Crystal; Symmetry; System; Functional; Remark; Result
Na₆Li₃Dy₂BiO₁₂; #44; -; ML-r2SCAN+rVV10; -; electron band mass 0.76 m0
amorphous Sb57Ge8S20Te15; -; -; ML-r2SCAN+rVV10; a learned potential made the glass; material density 5.43 g/cm3
SrLu₂H₄O₂; #139; Ti-for-Sr substitution, in the growth that favours it most; ML-r2SCAN with HSE06 band edges; further charges may be stable; formation energy with the Fermi level at midgap 2.20 eV
Cr₃N; #182; -; ML-r²SCAN; -; average linear thermal expansion coefficient at room temperature 9.6 ×10⁻⁶ K⁻¹
amorphous GeAsPTe (atomic ratio Ge:As:P:Te = 69:9:11:11); -; -; ML-r2SCAN+rVV10; a learned potential made the glass; elastic modulus 59 GPa
K2Hg2IrO6; C2/m; -; ML-r²SCAN; -; hole mass 5.3 m0
YPdCuSn₂; #119; -; ML-r²SCAN; -; ΔHf -0.54 eV per atom
Na₁₅Mg₄Bi₇Sn₄O₃₀; #5; N-for-O substitution; an ML model of the study of a defect (r2SCAN, against HSE06's band edges); further charges may be stable; ΔHf of the defect at EF = E_VBM + Eg/2 in its most favorable growth limit 3.11 eV
CaLa₁₄Al; #123; -; ML-r²SCAN; -; ΔHf -0.01 eV per atom
ScSe–N-terminated diamond (110) interface; -; -; ML-r²SCAN; -; interface energy per unit area 4.27 J/m²
Cmcm ScGe2(010) on P63/mmc WS2(0001); -; -; ML-r2SCAN+rVV10 with HSE06 band edges; this method failed a lab check; n-type Schottky barrier height 0.36 eV
CsBaScMoO₆; #216; -; ML-r²SCAN; -; predicted band-gap energy 2.03 eV